Read every value below as a machine-learned estimate of what the stated method would give, not as a calculation or measurement. Some random noise has been added.

System: the O_S substitutional defect and Sb occupying one S site in adjacent positions in the ML WS₂ lattice; functional: estimated HSE06; neutral-pair binding energy (positive when the pair is more stable than its separate neutral parts): -0.1 eV.
As for YGe (CrB type) on Ge(100) with the Zr interstitial at the interface (remark: an idealized interface), the bulk-to-interface transfer energy (dopant energy at the best interface site minus that in the semiconductor) with estimated r2SCAN comes out at about -1.0 eV.
Note on Ni(001)/LiGaO₂(010) with 5.6 atoms/nm² of H between film and substrate (remark: this method failed a lab check: a work of adhesion's change between two substrates): relaxed film-substrate work of separation with estimated r²SCAN+rVV10 is 1.64 J m-2.
Within the estimated HSE06 approximation, the sequential binding energy (energy with which the preformed neutral cluster holds one further neutral interstitial) for the S_i defect bound to a vacant site bordered by one As in substitutional positions in diamond cubic elemental silicon takes the value 4.5 eV.
Within the estimated HSE06 approximation, the binding energy (positive if they attract) (between neutral defects) for the (N_i + Cr_Zn) complex in zinc-blende ZnTe takes the value 3.9 eV.
Estimated HSE06 interstitial trapping energy for one Sc atom in an interstitial position bound to the dopant-decorated vacancy Zn2V in diamond cubic Si (Fd-3m, cubic) (remark: all defects neutral): 3.6 eV.
